cubic scandium antimonide (100) deposited on trigonal aluminum phosphate (0001) / ML-r²SCAN+rVV10 (remark: this method failed a lab check) / interface separation energy: 1.29 J m⁻²
nickel (110)/1L antimony telluride / ML-r²SCAN+rVV10 with HSE06 band edges (remark: this method failed a lab check) / electron Schottky barrier: -0.17 eV